compound; method; remark; result
ScN (100)/LaInO3 (100); ML-r²SCAN+rVV10 with HSE06 band edges; -; ΔE_v (ScN relative to LaInO3) 2.45 eV
Gd2Ti2O7 (100)/Ge (100), lattice match 3; ML-r²SCAN+rVV10 with HSE06 band edges; 4f levels left out; ΔE_v (Gd2Ti2O7 relative to Ge) -3.80 eV
Cu2ZnSiS4 (110)/LaTaO4 (001), lattice match 2; ML-r²SCAN+rVV10 with HSE06 band edges; -; ΔE_v (Cu2ZnSiS4 relative to LaTaO4) 2.35 eV
NaCl (100)/NaI (100); ML-r²SCAN+rVV10 with HSE06 band edges; -; ΔE_v (NaCl relative to NaI) -1.86 eV
BAs (110)/AgTaF6 (110); ML-r²SCAN+rVV10 with HSE06 band edges; -; ΔE_v (BAs relative to AgTaF6) 2.51 eV
P63mc BeO(10-10) on F-43m AlAs(100), fit 2; ML-r²SCAN+rVV10 with HSE06 band edges; -; ΔE_v (BeO relative to AlAs) -4.26 eV
P3121 AlPO4(10-10) on P21 Te2O5(001); ML-r²SCAN+rVV10 with HSE06 band edges; -; ΔE_v (AlPO4 relative to Te2O5) -2.23 eV
BaTe (100)/SrSe (100); ML-r²SCAN+rVV10 with HSE06 band edges; -; ΔE_v (BaTe relative to SrSe) 0.53 eV